* La₂Pd₃Zn₄Sn in No. 115: ML-DFT (r2SCAN) predicted band gap 0.00 eV
* BaSrBiInO₆ in No. 15: ML-DFT (r2SCAN) effective mass (holes) 2.09 m0
* MgSiO₃ in No. 15, substitutional Al on the Si site (AlSi): ML-r2SCAN with HSE06 band edges (remark: further charges may be stable) acceptor ionization energy (-/0) 1.67 eV
* amorphous Si84Al7Cr5Ba4 oxynitride with 12% N: ML-r2SCAN+rVV10 (remark: a learned potential made the glass) E_form -2.72 eV/atom
* Cs₂Pd₃Se₄ in No. 194, Cs-site vacancy (VCs), growth conditions most conducive to defect formation: ML-r2SCAN+rVV10 with HSE06 band edges (remark: further charges may be stable) formation energy with the Fermi level at midgap 0.54 eV
* Ca₂NiPdO₆ in No. 2: ML-hybrid DFT (HSE06) predicted band gap 0.99 eV
* Pd2Te3 in C2/m: ML-r2SCAN+D4 shear modulus 21.1 GPa
* TiAl/Cd₂SeTe (001) interface: ML-DFT (r2SCAN) specific interfacial energy 0.28 J m-2